These calculated values have been blurred a little, so none is exact

Formula; Symmetry; Case; Theory; Remark; Result
ZB gallium arsenide; -; Te-for-As substitution paired with the H interstitial (Te_As–H_i); approximate HSE06; -; transition level ε(+2/0) measured from the VBM -0.01 eV
β-Ga2O3; C2/m; Be on Ga's site next to F on O's site; approximate HSE06; -; association energy (EF = Ev + Eg/2, > 0 is attractive) 1.41 eV
monoclinic zirconium dioxide; P21/c, monoclinic; Hf-for-Zr substitution paired with an Y-for-Zr substitution (HfZr–YZr); approximate HSE06; -; transition level ε(+1/0) measured from the VBM 0.55 eV
InGaZnO4; P2/m; W on In's site, an ordered alloy; approximate HSE06; W_In(+3) may not be converged; transition level ε(+3/+2) measured from the VBM 2.26 eV
monoclinic hafnia; P21/c, monoclinic; Ba-for-Hf substitution paired with a Mg-for-Hf substitution (BaHf–MgHf); approximate HSE06; "the host may rearrange around Ba_Hf–Mg_Hf(-2); the host may rearrange around Ba_Hf(0)"; association energy ((Ba_Hf–Mg_Hf)[-2] formed from Ba_Hf[0] + Mg_Hf[-2], > 0 is attractive) 2.17 eV
alpha-quartz silica; -; Al-for-Si substitution paired with a C-for-O substitution (AlSi–CO); approximate HSE06; Al_Si–C_O(0) has rearranged away from the named sites; transition level ε(+1/0) measured down from the CBM 4.47 eV
4H-silicon carbide; -; C vacancy (VC); approximate HSE06; -; transition level ε(0/-1) measured from the VBM 2.69 eV
corundum (aluminum oxide); -; C-for-Al substitution paired with a Mg-for-Al substitution (CAl–MgAl); approximate HSE06; "C_Al–Mg_Al(-4) has rearranged away from the named sites; the host may rearrange around C_Al–Mg_Al(-4); C_Al–Mg_Al(-4) may not be converged"; transition level ε(-2/-4) measured from the VBM 6.55 eV
2H-MoS2; P63/mmc; Cl on S's site next to a vacancy of Mo; approximate HSE06; -; association energy ((Cl_S–V_Mo)[-2] formed from Cl_S[0] + V_Mo[-2], > 0 is attractive) 1.93 eV
ordered Hf0.5Zr0.5O2; Pc, monoclinic; Mg-for-Hf substitution paired with a Sc-for-Hf substitution (MgHf–ScHf), ordered alloy; approximate HSE06; -; association energy (n-type limit, EF = Ec, > 0 is attractive) -0.53 eV
β-silicon nitride; -; Mg-for-Si substitution paired with a Mg-for-Si substitution (MgSi–MgSi); approximate HSE06; "the host may rearrange around Mg_Si–Mg_Si(+1); a lower state of Mg_Si–Mg_Si(+1) may be missing"; association energy ((Mg_Si–Mg_Si)[+1] formed from Mg_Si[0] + Mg_Si[0] + h⁺, > 0 is attractive) 1.64 eV
cubic yttria; Ia-3, cubic; Ge-for-Y substitution paired with a N-for-O substitution (GeY–NO); approximate HSE06; -; transition level ε(0/-2) measured from the VBM 3.95 eV
AlN (aluminum nitride); P63mc, hexagonal; migration of the C_N–V_N pair, wurtzite, q = +2; approximate r2SCAN; -; migration energy for two-dimensional diffusion in the (0 0 1) plane 3.26 eV
TiO2 (titanium dioxide); I41/amd, tetragonal; interstitial Sb (Sb_i) diffusion, anatase, q = +5; approximate r2SCAN; In r2SCAN a form with the displaced host atom further from the guest, or the host further rearranged, lies up to 0.4 eV below the lowest compact form; 3D migration energy barrier Em 2.53 eV
bixbyite In2O3; Ia-3; N on O's site next to Ti on In's site; approximate HSE06; N_O–Ti_In(+5) may not be converged; transition level ε(+5/+3) measured from the VBM 0.51 eV
A-type lanthana; -; Ge-for-La substitution paired with a Hf-for-La substitution (GeLa–HfLa); approximate HSE06; the host may rearrange around Ge_La–Hf_La(-2); association energy ((Ge_La–Hf_La)[-2] formed from Ge_La[-3] + Hf_La[+1], > 0 is attractive) 1.43 eV